Values estimated by a neural network for real and hypothetical materials (not calculations):

LiAl2AgGe2S8 (I-4), (110) surface, from the bulk band edges / ML-r2SCAN / ionization energy 6.73 eV
Re2MnB2 (P4/mbm), neutral Re vacancy, Re-rich / ML-r2SCAN / E_f 1.86 eV
KTaxSb1−xO3 (x = 0.5)/LaAlxSc1−xO3 (x = 0.25) heterojunction (substrate: KTaO3(001)) / an ML model of a dielectric-dependent hybrid with spin–orbit coupling (remark: this method failed a lab check) / valence band offset (KTa0.5Sb0.5O3 relative to LaAl0.25Sc0.75O3) -0.50 eV
Cr(110) on BaSO4(100) (baryte structure) / ML-r2SCAN+rVV10 with HSE06 band edges / n-type Schottky barrier height 2.86 eV
C2/m SrBi2O4(100) on F-43m GaAs(100), fit 2 / ML-r2SCAN+rVV10 with HSE06 band edges / valence band offset (SrBi2O4 relative to GaAs) -2.45 eV
C-Ti-B-H glass (23 at.% Ti, 21 at.% B and 20 at.% H, balance C, mass density 2.766 g cm⁻³) / ML-r2SCAN+rVV10 (remark: a learned potential made the glass) / formation energy per atom (E_form) 0.03 eV per atom
NbZr electrode on ZrO2 / ML-r2SCAN (remark: a learned potential made the glass; this method failed a lab check) / effective work function of the metal on the dielectric 3.78 eV
SrLaFeSnO6 (Pc, monoclinic), (010) slab / ML-r2SCAN+U / ionization energy 5.84 eV
Sr4Ta2O9 (P63/m, hexagonal), nitrogen on the oxygen site / ML-HSE06 (remark: further charges may be stable) / acceptor ionization energy (0/−1) 2.24 eV
In0.6875Al0.3125As0.875P0.125/InAs heterojunction (substrate: GaAs(001)) / ML-HSE06 with spin–orbit coupling (remark: this method failed a lab check) / valence band offset (In0.6875Al0.3125As0.875P0.125 relative to InAs) -0.32 eV
Cs3Zn2Be8B3O16 (Pc, monoclinic), (010) slab / ML-r2SCAN / E_surf 0.78 J/m²
Fe4AlSn3 (Im-3m, cubic) / ML-PBEsol / room-temperature resistivity 40.7 μΩ·cm
Al2Si2O7 (C2/c, monoclinic), (11-1) slab / ML-r2SCAN / ionization energy 8.18 eV
tin gallium germanium oxide glass (Sn0.54Ga0.36Ge0.1O1.82) / ML-r2SCAN+rVV10 (remark: a learned potential made the glass) / Young's modulus 124 GPa
La2Pt4In3Sn (P-4m2) / ML-r2SCAN / ΔHf -0.91 eV per atom
ZnGa2TiO6 (Imm2, orthorhombic) / ML-r2SCAN / ε∞ (r2SCAN) 4.40
gallium phosphorus magnesium oxide glass (Ga0.66P0.19Mg0.15O1.615) / ML-r2SCAN (remark: a learned potential made the glass) / static dielectric constant 9.1
tetragonal NbPd3(112)/tetragonal InGaP2(100) [zincblende (110)] stack / ML-r2SCAN+rVV10 (remark: this method failed a lab check) / interfacial work of separation 2.48 J/m²
Sn (I4/mmm, tetragonal), single arsenic impurity atom / ML-r2SCAN / solution enthalpy referenced to the pure solute element 0.28 eV
Ga3NiSn2Rh6 (P3) / ML-PBEsol / ΔHf -0.46 eV per atom
SrZrO3 (Pm-3m), Sr and Zr on each other's sites, charge: 0 / ML-r2SCAN / ΔE for site exchange of a nearby atom pair 4.35 eV
Ag3AlS3 (P21/c, monoclinic), at T = 300 K / ML-r2SCAN / lattice thermal conductivity κl in the absence of isotopic disorder 0.34 W/(m·K)
BaPdZnAl (R3m, rhombohedral) / ML-r2SCAN / rigidity modulus 20.7 GPa
LaFeO3 (Imma), at 300 K / ML-r2SCAN / lattice thermal conductivity κl in the absence of isotopic disorder 4.0 W/(m·K)
BaAuSi (P213, cubic) / ML-PBEsol / incompressibility 62 GPa
1L-WSSe (S side down) in contact with Pd(111) / ML-r2SCAN+rVV10 with HSE06 band edges (remark: this method failed a lab check) / n-type Schottky barrier height 0.90 eV
PdCo2Pt8 (Cmmm, orthorhombic), (100) slab / ML-r2SCAN / E_surf 2.02 J/m²
amorphous Zr57Al22Hf21 oxide / ML-r2SCAN with HSE06's shift (remark: a learned potential made the glass; this method failed a lab check) / estimated band gap energy by the Tauc method 5.24 eV
Gd3MgAlO7 (P63, hexagonal) / ML-HSE06 / optical permittivity ε_opt 3.68
Al0.25Ga0.75As0.0625Sb0.9375/InP1−xSbx (x = 0.3125) heterojunction (substrate: In0.375Al0.625As(001)) / ML-HSE06 with spin–orbit coupling (remark: this method failed a lab check) / valence band offset (Al0.25Ga0.75As0.0625Sb0.9375 relative to InP0.6875Sb0.3125) 0.40 eV
SnAs2S6 (R3, rhombohedral) / ML-HSE06 / optical permittivity ε_opt 6.36
amorphous Si23Ge11S33Se33 / ML-HSE06 (remark: a learned potential made the glass) / estimated band gap (tail states excluded) 2.95 eV